| compound | method | remark | work of separation W_sep without relaxation [J/m²] |
|---|---|---|---|
| film of BaGa on a-HfO2 | ML-r2SCAN | a learned potential made the glass | 2.14 |